# Approximate values from a learned model for possibly hypothetical materials (not calculations)

cuprite Cu<sub>2</sub>O (111) contacted by tetragonal TiAl<sub>3</sub> (112); ML-r2SCAN+rVV10 with HSE06 band edges (remark: this method failed a lab check); n-type Schottky barrier height: 0.71 eV
cubic K<sub>2</sub>PdCl<sub>6</sub> (111) contacted by cubic AuZn (110); ML-r2SCAN+rVV10 with HSE06 band edges (remark: this method failed a lab check); n-type Schottky barrier height: 0.37 eV
orthorhombic Rb<sub>2</sub>P<sub>3</sub> (111) contacted by tetragonal CuAl<sub>2</sub> (101); ML-r2SCAN+rVV10 with HSE06 band edges (remark: this method failed a lab check); n-type Schottky barrier height: 0.81 eV
hexagonal InGaO<sub>3</sub> (0001) contacted by tetragonal Hf<sub>2</sub>Si (001), coincidence cell 2; ML-r2SCAN+rVV10 with HSE06 band edges (remark: this method failed a lab check); n-type Schottky barrier height: -0.41 eV
monoclinic SrAl<sub>4</sub>O<sub>7</sub> (110) contacted by cubic LaMg (100); ML-r2SCAN+rVV10 with HSE06 band edges (remark: this method failed a lab check); n-type Schottky barrier height: 0.77 eV
C2/m TaSb2(20-1) on I4/mcm Ba3TiS5(001); ML-r2SCAN+rVV10 with HSE06 band edges (remark: this method failed a lab check); n-type Schottky barrier height: 0.92 eV
cubic CsH (111) contacted by bcc Mo (111); ML-r2SCAN+rVV10 with HSE06 band edges (remark: this method failed a lab check); n-type Schottky barrier height: 0.21 eV
stannite Cu<sub>2</sub>CdGeTe<sub>4</sub> (110) contacted by fcc Ag (110); ML-r2SCAN+rVV10 with HSE06 band edges (remark: this method failed a lab check); n-type Schottky barrier height: 0.27 eV